Surrogate-model predictions

C [Fd-3m], Na at an interstitial site and the P_C substitutional defect on neighbouring sites | ML-HSE06 (remark: shallow levels aren't counted) | transition level above valence band (+2/+1) 3.24 eV
rutile TiO2, B on Ti's site next to Nb on Ti's site | ML-predicted HSE06 (remark: shallow levels aren't counted) | (0/-1) level measured from the valence band maximum 3.16 eV
zinc-blende InP [F-43m], Cu interstitial next to a single P vacancy | ML-HSE06 (remark: shallow levels aren't counted) | thermodynamic +2/0 level above the valence band 0.8 eV
silicon, interstitial F atom adjacent to the Mn interstitial | ML-predicted HSE06 (remark: shallow levels aren't counted) | (+1/0) level measured from the valence band maximum 0.61 eV
m-HfO2, N_O-Sn_Hf complex | ML-predicted HSE06 (remark: shallow levels aren't counted) | transition level above valence band (+5/+4) 0.57 eV
4H-SiC [P63mc], Mn on Si's site next to vanadium (V, which isn't a vacancy) on Si's site | estimated HSE (remark: shallow levels aren't counted) | ε(-1/-2) − E_v 2.6 eV
wurtzite AlN, C occupying one N site paired with Zn substituting for Al at nearest-neighbour distance | ML-estimated HSE06 (remark: shallow levels aren't counted) | 0/-1 level, VBM-referenced 1.46 eV
theta-Al2O3, complex of interstitial Mn and C at a site normally held by O at nearest-neighbour separation | ML-estimated HSE06 (remark: shallow levels aren't counted) | transition level above valence band (+5/+3) 0.72 eV
cubic Sc2O3 [Ia-3], complex of sulfur at an oxygen site and a potassium atom at an interstitial site | ML-estimated HSE06 (remark: shallow levels aren't counted) | +1/-1 charge-state transition energy above the VBM 5.41 eV
gallium phosphide (GaP), complex formed by a Se atom occupying a P lattice site and a vanadium interstitial | ML-HSE06 hybrid DFT (remark: shallow levels aren't counted) | transition level above valence band (+1/0) 2.01 eV
h-BN [P63/mmc], nearest-neighbor pair of a lithium interstitial and substitutional lithium on the boron sublattice | ML-HSE06 (remark: shallow levels aren't counted) | ε(+1/0) above the valence band maximum 0.76 eV
wurtzite ZnO [P63mc], Re at a Zn site paired with a Li atom at an interstitial site | ML-estimated HSE06 (remark: shallow levels aren't counted) | thermodynamic +4/+3 level above the valence band 0.71 eV